Within ML-r2SCAN+rVV10, amorphous Si71Al19Zr10 oxide (remark: a learned potential made the glass) is found to have an E_form of -3.05 eV/atom.
Within ML-r2SCAN+rVV10, non-crystalline Sb18Se77Si5 (remark: a learned potential made the glass) is found to have an E_form of -0.09 eV/atom.